Estimated by a model fitted to DFT

Q: What does ML-r²SCAN+rVV10 give for Im-3m Ta(110) on P63mc KSnAs(10-10) (remark: this method failed a lab check: work of separation)?
A: The work of separation is 2.1 J/m².

Q: What does ML-r²SCAN+rVV10 give for Ta(110) (Im-3m) on a PbCl2(001) (Pnma) substrate (remark: this method failed a lab check: work of separation)?
A: The work of separation is 1.6 J/m².